Crystal  Space group  System  Theory  Remark  Result
NaLiTa$_2$Se$_4$  P$\bar{3}$m1, trigonal  interstitial palladium atom (Pd$_{\mathrm{i}}$)  an ML model of the study of a defect (r2SCAN+rVV10, against HSE06's band edges)  further charges may be stable  defect's formation energy in mid-gap, under the growth that favours it 1.99 eV
BeAl$_2$SiN$_4$  Pna2$_1$, orthorhombic  interstitial hydrogen atom (H$_{\mathrm{i}}$)  an ML model of the study of a defect (r2SCAN, against HSE06's band edges)  further charges may be stable  defect's formation energy in mid-gap, under the growth that favours it 2.26 eV
ZnP2  P21/c  interstitial F  an ML model of the study of a defect (r2SCAN, against HSE06's band edges)  further charges may be stable  defect's formation energy in mid-gap, under the growth that favours it 1.13 eV
Ir$_2$S$_3$ (iridium sesquisulfide)  Pbcn, orthorhombic  arsenic on the sulfur site (AsS), under the most favorable growth conditions for the defect  ML-r2SCAN with HSE06 band edges  further charges may be stable  formation energy with Fermi level in mid gap 0.90 eV
ZnTaO$_3$F  P$\bar{1}$, triclinic  cobalt on the zinc site (CoZn), under the most favorable growth conditions for the defect  ML-r2SCAN with HSE06 band edges  further charges may be stable  formation energy with Fermi level in mid gap 0.27 eV
MgCd$_3$Te$_4$  I$\bar{4}$2m, tetragonal  aluminum on the magnesium site (AlMg), under the most favorable growth conditions for the defect  ML-r2SCAN+rVV10 with HSE06 band edges  further charges may be stable  formation energy with Fermi level in mid gap -0.15 eV
AuAlWO$_6$  P2$_1$/c, monoclinic  aluminum vacancy (VAl), under the most favorable growth conditions for the defect  ML-r2SCAN with HSE06 band edges  further charges may be stable  formation energy with Fermi level in mid gap 4.38 eV
CaAlO(BO$_3$)  Ccc2, orthorhombic  oxygen vacancy (VO), under the most favorable growth conditions for the defect  ML-r2SCAN with HSE06 band edges  further charges may be stable  formation energy with Fermi level in mid gap 1.56 eV
Ca$_2$TiO$_4$  P4$_1$22, tetragonal  titanium antisite on the calcium site (TiCa), under the most favorable growth conditions for the defect  ML-r2SCAN with HSE06 band edges  further charges may be stable  formation energy with Fermi level in mid gap -2.35 eV
Ce1 Ge1 Na2 Se4  P2/m  N-for-Se substitution (NSe), optimal growth conditions for forming the defect  ML-r2SCAN+rVV10 with HSE06 band edges  further charges may be stable  formation energy with Fermi level in mid gap 2.37 eV
HfO$_2$ (hafnium dioxide)  Pnma, orthorhombic  scandium on the hafnium site (ScHf), under the most favorable growth conditions for the defect  ML-r2SCAN with HSE06 band edges  further charges may be stable  formation energy with Fermi level in mid gap 0.27 eV
Sr$_2$BiV$_3$O$_{11}$  P$\bar{1}$, triclinic  lithium on the strontium site (Li$_{\mathrm{Sr}}$), under the most favorable growth conditions for the defect  ML-r2SCAN with HSE06 band edges  further charges may be stable  formation energy with Fermi level in mid gap 0.77 eV
ZnCu₂GeS₄  I4̄2m, #121  Li-on-Zn substitution, optimal growth conditions for forming the defect  ML-r2SCAN with HSE06 band edges  further charges may be stable  formation energy with Fermi level in mid gap -0.02 eV
Sr$_4$AlNbO$_8$  P2$_1$/c, monoclinic  aluminum antisite on the niobium site (AlNb), under the most favorable growth conditions for the defect  ML-r2SCAN with HSE06 band edges  further charges may be stable  formation energy with Fermi level in mid gap -0.50 eV
Te$_2$Se  P6$_3$mc, hexagonal  fluorine on the selenium site (FSe), under the most favorable growth conditions for the defect  ML-r2SCAN+rVV10 with HSE06 band edges  further charges may be stable  formation energy with Fermi level in mid gap 0.48 eV
SrZnAsF  P4/nmm, tetragonal  lithium on the zinc site (LiZn), under the most favorable growth conditions for the defect  ML-r2SCAN with HSE06 band edges  further charges may be stable  formation energy with Fermi level in mid gap -0.52 eV